GeTi2V2S8 in Imm2 was studied in ML-r²SCAN, where its Debye-averaged speed of sound equals 3.79 km/s.

Within ML-r²SCAN, Sr2CuTiS5 in Cmc21 is found to have a Debye-averaged speed of sound of 2.85 km/s.

Within ML-r²SCAN+U, Sr$_{4}$Ca$_{2}$O$_{7}$ in P2$_{1}$/c, monoclinic is found to have a Debye-averaged speed of sound of 3.71 km/s.

Within ML-r²SCAN, La$_{4}$PdGe$_{3}$ in Pmm2, orthorhombic is found to have a Debye-averaged speed of sound of 2.16 km/s.

Within ML-r²SCAN, Sr$_{2}$AlInO$_{6}$ in Fm$\bar{3}$m, cubic is found to have a Debye-averaged speed of sound of 4.01 km/s.

barium hydride chloride in P4/nmm, tetragonal was studied in ML-r²SCAN, where its Debye-averaged speed of sound equals 2.46 km/s.

Cr2SiIn in R3m was studied in ML-r²SCAN, where its Debye-averaged speed of sound equals 3.44 km/s.

Zn$_{5}$Fe$_{6}$Co$_{4}$IrPt$_{2}$ in P4/mmm, tetragonal was studied in ML-r²SCAN, where its Debye-averaged speed of sound equals 2.77 km/s.

CsBiO2 in R-3m was studied in ML-r²SCAN, where its Debye-averaged speed of sound equals 1.91 km/s.

Sc$_{3}$AuO in Cmcm, orthorhombic was studied in ML-r²SCAN, where its Debye-averaged speed of sound equals 3.29 km/s.

Within ML-r²SCAN, Ba$_{5}$Re$_{3}$S$_{15}$Br in P2$_{1}$, monoclinic is found to have a Debye-averaged speed of sound of 1.91 km/s.

Al$_{3}$Zn$_{5}$Co$_{9}$B$_{3}$ in F$\bar{4}$3m, cubic was studied in ML-r²SCAN, where its Debye-averaged speed of sound equals 3.97 km/s.

La$_{13}$Zr$_{3}$ in Amm2, orthorhombic was studied in ML-r²SCAN, where its Debye-averaged speed of sound equals 1.82 km/s.

CsSbS6 in P21/c was studied in ML-r²SCAN+rVV10, where its Debye-averaged speed of sound equals 1.76 km/s.

MgH$_{14}$Pt$_{5}$C$_{14}$N$_{5}$ in P2$_{1}$/c, monoclinic was studied in ML-r²SCAN+rVV10, where its Debye-averaged speed of sound equals 1.97 km/s.

LaDyO$_{2}$Cl$_{2}$ in P4mm, tetragonal was studied in ML-r²SCAN+rVV10, where its Debye-averaged speed of sound equals 2.77 km/s.

Within ML-r²SCAN, ScCoGe in Pnma is found to have a Debye-averaged speed of sound of 3.84 km/s.

Within ML-r²SCAN, CaAl$_{13}$ in Fm$\bar{3}$c, cubic is found to have a Debye-averaged speed of sound of 3.93 km/s.

Within ML-r²SCAN, LaIrAl in Pnma, orthorhombic is found to have a Debye-averaged speed of sound of 2.07 km/s.

Ra3Fe2IrO9 in P-1 was studied in ML-r²SCAN+U, where its Debye-averaged speed of sound equals 2.83 km/s.

Within ML-r²SCAN, MgC(SO$_{4}$)$_{3}$ in R3c, rhombohedral is found to have a Debye-averaged speed of sound of 3.05 km/s.

Within ML-r²SCAN, YGe$_{3}$N$_{3}$ in P$\bar{3}$m1, trigonal is found to have a Debye-averaged speed of sound of 2.98 km/s.

CaPdPt2O6 in Cmmm was studied in ML-r²SCAN, where its Debye-averaged speed of sound equals 3.09 km/s.

Within ML-r²SCAN, terbium dihydride in Fm$\bar{3}$m, cubic is found to have a Debye-averaged speed of sound of 3.05 km/s.